Machine-learning estimates, not calculations

1. rutile SnO2, S on the O site paired with Ta at a Sn site: ML-estimated HSE06 (remark: shallow levels aren't counted) transition level above valence band (+5/+3) 0.64 eV
2. β-Ga2O3, Cd_Ga substitution paired with molybdenum at a gallium site: surrogate HSE06 (remark: shallow levels aren't counted) transition level for 0/-1 relative to the VBM 3.59 eV
3. zinc-blende GaP, La on Ga's site next to a vacancy of Ga: ML-estimated HSE06 (remark: shallow levels aren't counted) transition level above valence band (-2/-3) 1.19 eV
4. zinc-blende GaAs, B on Ga's site next to Cl on As's site: ML-predicted HSE06 (remark: shallow levels aren't counted) (+2/0) level measured from the valence band maximum 0.87 eV
5. wurtzite AlN, W on Al's site next to a vacancy of N: estimated HSE06 (remark: shallow levels aren't counted) thermodynamic charge transition level (+3/+2) from the valence band 1.56 eV
6. baddeleyite (zirconia), Ni at an interstitial site complexed with vanadium at an interstitial site: ML-predicted HSE06 (remark: shallow levels aren't counted) ε(4+/3+) − Ev 1.98 eV
7. monoclinic HfO2 [P21/c], Y on the Hf sublattice as a nearest neighbour of Se at a site normally held by O: estimated HSE06 (remark: shallow levels aren't counted) ε(+1/-1) above the valence band maximum 2.12 eV
8. rutile (TiO2), single Se atom replacing O as a nearest neighbour of the Mo_Ti substitutional defect: ML-HSE06 (remark: shallow levels aren't counted) +1/0 charge-state transition energy above the VBM 2.81 eV
9. β-Si3N4 [P63/m], 1NN complex of an empty N lattice site with the Fe interstitial: ML-predicted HSE06 (remark: shallow levels aren't counted) -2/-3 level, VBM-referenced 5.56 eV
10. bixbyite In2O3 [Ia-3], nearest-neighbour configuration of F on the O sublattice and the Be_In substitutional defect: ML-estimated HSE06 (remark: shallow levels aren't counted) transition level above valence band (+1/0) 0.75 eV
11. HfZrO4 [Pc], F on the O sublattice directly beside Be at a site normally held by Hf, an ordered alloy: estimated HSE06 (remark: shallow levels aren't counted) transition level for +1/-1 relative to the VBM 1.1 eV
12. ceria (CeO2), complex of the As-on-O substitution and a single N atom replacing O at nearest-neighbour separation: estimated HSE06 (remark: shallow levels aren't counted) transition level above valence band (+2/0) 2.17 eV
13. 3C-SiC, Al at a site normally held by C paired with substitutional Be on the Si site at nearest-neighbour distance: ML-HSE06 (remark: shallow levels aren't counted) +3/+1 level relative to the VBM 0.15 eV
14. HfSiO4 [I41/amd], C at an O site paired with Na substituting for Hf: surrogate HSE06 (remark: shallow levels aren't counted) -3/-5 ionization level above the VBM 4.99 eV
15. diamond cubic Si [Fd-3m], Li_i-N_i pair: ML-estimated HSE06 (remark: shallow levels aren't counted) +1/0 level, VBM-referenced 0.17 eV
16. corundum (Al2O3), nearest-neighbour configuration of one Li atom in place of a host Al atom and Ca on the Al sublattice: estimated HSE06 (remark: shallow levels aren't counted) transition level above valence band (-2/-3) 2.53 eV
17. wurtzite ZnO, F_O-Cu_i pair: surrogate HSE06 (remark: shallow levels aren't counted) transition level above valence band (+2/0) 2.46 eV
18. InGaZnO4 [P2/m], Ca on In's site next to a vacancy of In, an ordered alloy: ML-HSE06 (remark: shallow levels aren't counted) location of ε(-1/-3) above the valence band edge 1.7 eV
19. rock-salt MgO, 1NN complex of a single Al atom replacing Mg with P at a site normally held by O: ML-predicted HSE06 (remark: shallow levels aren't counted) location of ε(+6/+4) above the valence band edge 0.25 eV
20. wurtzite BeO, C substituting for Be paired with a Na atom at an interstitial site: ML-predicted HSE06 (remark: shallow levels aren't counted) ε(+3/+1) − E_V 4.14 eV
21. 2H-MoS2, empty S lattice site adjacent to Be occupying one Mo site: estimated HSE06 (remark: shallow levels aren't counted) thermodynamic -1/-2 level above the valence band 0.97 eV
22. BN [F-43m], complex of beryllium in place of one boron atom and indium on the boron site: ML-predicted HSE06 (remark: shallow levels aren't counted) (+1/0) level measured from the valence band maximum 0.1 eV
23. zinc-blende InP, Fe occupying one In site next to Be occupying one In site: ML-estimated HSE06 (remark: shallow levels aren't counted) E(0/-1) − E_VBM 0.21 eV
24. zinc-blende ZnS, complex of an extra, interstitial Fe atom and interstitial Na: ML-estimated HSE06 (remark: shallow levels aren't counted) position of the +2/+1 level above the VBM 1.7 eV